| formula | symmetry | theory | mean electron mass [m_e] |
|---|---|---|---|
| LiPdCrO4 | P-1 | ML-r2SCAN+U | 1.83 |
| CaGa2B2O7 | Cmcm | ML-DFT-r2SCAN | 0.50 |
| Ag2SiSe3 | Cc | ML-r2SCAN+rVV10 | 0.168 |
| SrGePbO4 | R-3 | ML-DFT-r2SCAN | 0.97 |
| C10H8O2N2Pd | C2/c | ML-r2SCAN+rVV10 | 4.7 |
| BaAg2CuF6 | P2_1/c | ML-DFT-r2SCAN | 17.1 |
| CdGa2Si4As4P4 | P-1 | ML-r2SCAN+rVV10 | 0.46 |
| C13Na12ClBr3O4 | C2/c | ML-r2SCAN+rVV10 | 1.30 |
| LiYMgWN4 | R-3c | ML-DFT-r2SCAN | 0.99 |
| CsPdF4 | P2_1/c | ML-DFT-r2SCAN | 3.4 |
| Mn2SnF6 | I-4m2 | ML-r2SCAN+U | 1.03 |
| ScB3S6 | P321 | ML-r2SCAN+rVV10 | 1.33 |
| Sr3Sn2O5S2 | P4/n | ML-r2SCAN+rVV10, without spin-orbit coupling, over all directions | 0.35 |
| C6H8Cl3NO | P2_1/c | ML-r2SCAN+rVV10 | 5.3 |
| NaLiSiB3 | P-3m1 | ML-DFT-r2SCAN | 0.45 |
| Rb3H3Nb2O8 | P1 | ML-DFT-r2SCAN | 2.72 |